Neural-network predictions:

Calculations on Hf5Ru4Pd in P4/mmm, #123 with ML-DFT (r2SCAN) yield an optical dielectric constant (real part, 633 nm) of 1.8. Calculations on SrAgSb in P6_3/mmc, #194 with ML-r²SCAN+rVV10 yield an optical dielectric constant (real part, 633 nm) of 23.1. With ML-DFT (r2SCAN), we obtain for Si2SrCaCu in P4/mmm, #123 an optical dielectric constant (real part, 633 nm) of 5.2. Calculations on NiTh4N4 in I4/mmm, #139 with ML-DFT (r2SCAN) yield an optical dielectric constant (real part, 633 nm) of 0.3. With ML-DFT (r2SCAN), we obtain for Pd6Au2BAs in R-3, #148 an optical dielectric constant (real part, 633 nm) of -2.4. With ML-DFT (r2SCAN), we obtain for AlTi4Te8 in C2/m, #12 an optical dielectric constant (real part, 633 nm) of 6.2. Calculations on Fe2MnTi in P4mm, #99 with ML-DFT (r2SCAN) yield an optical dielectric constant (real part, 633 nm) of 1.5. With ML-DFT (r2SCAN), we obtain for DyIr3Ag2 in P6/mmm an optical dielectric constant (real part, 633 nm) of -9.1.